| crystal | symmetry | system | functional | remark | donor ionization energy (1+/0) [eV] |
|---|---|---|---|---|---|
| Ag₂BeSnS₄ | I-4, tetragonal | As-on-Sn substitution | ML-HSE06 | further charges may be stable | 0.9 |
| MgZn3S4 | P-43m | Pr on Mg's site | ML-r2SCAN with HSE06 band edges | further charges may be stable; 4f levels left out | 0.2 |